At the ML-r2SCAN meta-GGA level, Al30.3Mg7.8Si2.9O59 glass (remark: a learned potential made the glass) shows a ΔE_form of -3.06 eV atom⁻¹.